Task: estimate the ML-HSE result for monoclinic CsLaSiO₄ (P2₁/c, monoclinic).
Answer: estimated band gap Eg 6.21 eV

Q: What does ML-HSE give for monoclinic Sc₆P₂Te₃Se (C2/m, monoclinic)?
A: The estimated band gap Eg is 0.00 eV.